Task: estimate the ML-r²SCAN with HSE06 band edges result for TiRh3 on a 3C-SiC(110) substrate (remark: this method failed a lab check).
Answer: Φ_Bp 1.5 eV

Q: What does ML-r²SCAN with HSE06 band edges give for LaCu2 on a CdZnTe2(110) substrate (remark: this method failed a lab check)?
A: The Φ_Bp is 1.2 eV.

Task: estimate the ML-r²SCAN with HSE06 band edges result for platinum on a H-terminated diamond(111) substrate (remark: this method failed a lab check).
Answer: Φ_Bp 0.6 eV

Task: estimate the ML-r²SCAN with HSE06 band edges result for CaAg on a SiGe(100) substrate (remark: this method failed a lab check).
Answer: Φ_Bp 0.7 eV

Q: What does ML-r²SCAN with HSE06 band edges give for Ca2In on an aluminum nitride (0001) substrate (remark: this method failed a lab check)?
A: The Φ_Bp is 3.3 eV.

Q: What does ML-r²SCAN with HSE06 band edges give for ZrMo2 on a 3C-SiC(100) substrate (remark: this method failed a lab check)?
A: The Φ_Bp is 1.8 eV.

Q: What does ML-r²SCAN with HSE06 band edges give for YGa2 on an aluminum phosphide (001) substrate (remark: this method failed a lab check)?
A: The Φ_Bp is 1.9 eV.

Task: estimate the ML-r²SCAN with HSE06 band edges result for rhodium monotelluride on a 4H-SiC(0001) substrate (remark: this method failed a lab check).
Answer: Φ_Bp 2.1 eV

Task: estimate the ML-r²SCAN with HSE06 band edges result for VRh on GaSb(001) (remark: this method failed a lab check).
Answer: Φ_Bp 0.1 eV

Task: estimate the ML-r²SCAN with HSE06 band edges result for rhodium silicide on an aluminum phosphide (110) substrate (remark: this method failed a lab check).
Answer: Φ_Bp 1.4 eV

Q: What does ML-r²SCAN with HSE06 band edges give for OsO2 on Si(001), with segregated Te (remark: this method failed a lab check)?
A: The Φ_Bp is 0.7 eV.

Task: estimate the ML-r²SCAN with HSE06 band edges result for ScNi2 on Si(110), with segregated Cl (remark: this method failed a lab check).
Answer: Φ_Bp 0.7 eV

Task: estimate the ML-r²SCAN with HSE06 band edges result for AuSb2 on ZnTe(001) (remark: this method failed a lab check).
Answer: Φ_Bp 0.6 eV

Task: estimate the ML-r²SCAN with HSE06 band edges result for hafnium nitride on a SiGe(110) substrate (remark: this method failed a lab check).
Answer: Φ_Bp 0.3 eV

Q: What does ML-r²SCAN with HSE06 band edges give for La2Ni3 on a β-Ga2O3(100) substrate (remark: this method failed a lab check)?
A: The Φ_Bp is 4.2 eV.

Task: estimate the ML-r²SCAN with HSE06 band edges result for NbPd3 on an indium phosphide (100) substrate (remark: this method failed a lab check).
Answer: Φ_Bp 0.9 eV